ML-PBEsol predicts that Ni₂Pd₃ (#129) has a G-modulus of 76 GPa.